None of the values below was calculated or measured; each is a machine-learned estimate of what the named method would yield. Some random noise has been added.

In the estimated r2SCAN description of Ni3Si (Cu3Au type) on SiGe(001) with the Ag interstitial at the interface (remark: an idealized interface), the interface segregation energy (referenced to the dopant inside the semiconductor, negative if the best interface site attracts it) is about -2.4 eV.
Estimated r2SCAN relaxed film-substrate work of separation for Rh(111) bonded to delafossite-type PtCoO2(01-12) with 8.7e14 atoms/cm² of B in between (remark: not checked against measurements): 3.0 J/m².
If estimated HSE06 is used for the nearest-neighbour pair of the Ti interstitial and the C interstitial in germanium, the resulting association energy (energy released on pairing, with all species neutral) is about 2.3 eV.
The estimated HSE06 prediction for the binding energy (cost of moving the two defects far apart, all species neutral) of the first-neighbour pair formed by the B interstitial and the In_Ge substitutional defect in SiGe, ordered as zinc blende (the real alloy is random) is 1.79 eV.
For the bulk-to-interface transfer energy (dopant energy at the best interface site minus that in the semiconductor) of an extra Mn atom between lattice sites at the junction of amorphous HfO2 and Si(001) (remark: an idealized interface; a learned potential made the glass), estimated r2SCAN yields 0.04 eV.
With exchange and correlation described by estimated r2SCAN+rVV10, the relaxed separation work (lower of the values for leaving the impurity on the film or on the substrate) for the CuZn(110)/TaN(001) (rock salt structure) junction incorporating O at a dose of 1.7e14 cm^-2 (remark: this method has passed no lab check, and failed one on pairs that react) is 1.86 J/m².
Turning to the complex formed when an extra Mo atom between lattice sites joins the vacancy-dopant cluster B3V in Ge, the estimated HSE06 trapping energy (energy released when the neutral cluster binds one more neutral interstitial) amounts to 4.6 eV.
The work of adhesion (energy per area to part the interface into relaxed surfaces, leaving the impurity where the energy is lower) for RuAl(110) on ZrO2(111) (baddeleyite structure) with N at a coverage of 1/4 ML between them (remark: this method failed a lab check: a work of adhesion's change between two substrates), according to estimated r2SCAN+rVV10, is 1.5 J/m2.
Note on a film of Cu(001) on aluminium diboride-type MgB2(10-11) with N at a dose of 2.5e14 cm^-2 at the interface (remark: this method has passed no lab check, and failed one on pairs that react): relaxed adhesion energy (work per area to split the interface, minimized over which surface keeps the impurity) with estimated r2SCAN+rVV10 is 2.5 J/m2.
The entry for an interface holding Cl impurities at 4.5e14 cm⁻² between Bi(0001) and wurtzite-type ZnO(10-10) (remark: this method failed a lab check: a work of adhesion's change between two substrates) records the estimated r2SCAN+rVV10 impurity-modified work of separation as about 0.6 J/m2.
Method: estimated r2SCAN; property: segregation energy (minimum dopant energy over interface sites minus its energy within the semiconductor); structure: interstitial Cr at the interface between amorphous Y0.8Sr0.2O1.4 and Si(001) (remark: an idealized interface; a learned potential made the glass); value: 0.38 eV.
In the estimated r2SCAN+rVV10 description of the Pb(001)/N-ended Ti3AlN(001) (antiperovskite structure) boundary decorated with 1.64 ML of B (remark: this method has passed no lab check, and failed one on pairs that react), the relaxed separation energy per unit area is 1.4 J/m².
For a system consisting of Pt(111)/rock salt-type LiCl(110) with 4.1 C atoms per square nanometre between film and substrate (remark: not checked against measurements), the estimated r2SCAN interfacial work of separation (both surfaces relaxed, impurity retained by the one that binds it more strongly) is 0.24 J/m2.
For reference, the estimated HSE06 neutral binding energy (referenced to the two isolated neutral defects, positive if pairing is favoured) for the first-neighbour pair formed by the H interstitial and one vanadium atom in place of a host Ga atom in GaP (F-43m) is about 1.30 eV.
For the Cu(111)/corundum-type Al2O3(11-20) interface after the addition of O impurities at 1.2e15 cm⁻² (remark: not checked against measurements), we find the estimated r2SCAN relaxed work of separation to be 0.9 J/m2.
The predicted incremental interstitial binding energy for interstitial B bound to the dopant-decorated vacancy Se3V in Ge (remark: all defects neutral), using estimated HSE06, is about 1.2 eV.
